Machine-learning estimates, not calculations

monoclinic HfO2, K-Sc pair (K_{i}–Sc_{Hf}) | ML-estimated HSE06 hybrid DFT (remark: shallow levels aren't counted) | E(+/0) - E_VBM 0.36 eV
4H-SiC, migration of the Zn_{Si}–v_{Si} pair, 2+ charge state | estimated r2SCAN meta-GGA | migration barrier 4.13 eV
A-type La2O3, C-W pair (C_{i}–W_{La}) | ML-predicted HSE06 hybrid DFT | binding energy for Fermi level in the middle of the gap (positive = bound) 0.71 eV
corundum Al2O3, migration of the Br_{O}–v_{O} pair, 3+ charge state | ML-predicted r2SCAN meta-GGA | migration barrier 3.01 eV
beta-Si3N4, O-Fe pair (O_{i}–Fe_{Si}) | ML-predicted HSE06 hybrid DFT | binding energy for Fe_{Si}⁻ + O_{i}⁻ ⇌ (Fe_{Si}–O_{i})²⁻ (positive = bound) 0.27 eV
HfSiO4 in I41/amd, Na on Hf's site next to Zr on Si's site | ML-HSE06 hybrid DFT | binding energy for neutral defects (positive = bound) 0.68 eV
GaN, Ta-S pair (Ta_{Ga}–S_{N}) | surrogate HSE06 hybrid DFT | binding energy for neutral defects (positive = bound) 0.35 eV
Cu2O in Pn-3m, Ti on Cu's site next to interstitial H | surrogate HSE06 hybrid DFT | binding energy for Ti_{Cu}⁺ + H_{i}⁺ ⇌ (Ti_{Cu}–H_{i})²⁺ (positive = bound) -0.44 eV
zinc-blende BN, K-Ti pair (K_{i}–Ti_{B}) | estimated HSE06 hybrid DFT (remark: shallow levels aren't counted) | E(2+/+) - E_VBM 2.87 eV
monoclinic Ga2O3, Ga-Mo pair (Ga_{i}–Mo_{Ga}) | ML-predicted HSE06 hybrid DFT (remark: shallow levels aren't counted) | E_CBM - E(4+/3+) 2.43 eV
Si, Cr-Hf pair (Cr_{i}–Hf_{Si}) | estimated HSE06 hybrid DFT | binding energy for Hf_{Si}⁰ + Cr_{i}⁺ ⇌ (Hf_{Si}–Cr_{i})⁺ (positive = bound) 0.31 eV
monoclinic ZrO2 in P21/c, La on Zr's site next to Sn on Zr's site | ML-predicted HSE06 hybrid DFT (remark: shallow levels aren't counted) | E(2+/+) - E_VBM 0.2 eV